Estimates, from a fitted model

# ML-estimated enthalpy of formation ΔH_f [eV/atom]
Ga₅Si₂ (P4/mbm): -0.01
HgSb2: 0.01
SrSc₃Br₁₁: -2.02
SH₃CCl₃: -0.31
KGaSiH₂O₅: -2.20
Fe₀.₆Co₀.₄N₀.₉₁: -0.13
PF₃ (trifluorophosphine): -2.43
SmOF (samarium oxyfluoride): -4.18
K₃Zn₂Cl₇: -1.90
TiSe₃ (titanium triselenide) (R-3): -1.01
K₃VZnO₅ (P-1): -2.20
Al₀.₇₇B₀.₂₃N: -1.48
NbAl₁.₃₁Cu₀.₆₉: -0.43
Ho5Cd24: -0.26
PdNiO₂: -0.98
NaCd₁₃: -0.03